Approximate values from a learned model for real and hypothetical materials:

[ML-r2SCAN] triclinic Ba3Tm3Lu2AlO12 in P1 (remark: without LO-TO splitting): ω_max(Γ) = 755 1/cm
[ML-r2SCAN+rVV10] rhombohedral Nd2Sm2CdHgTe8 in R3: ΔHf = -1.28 eV atom⁻¹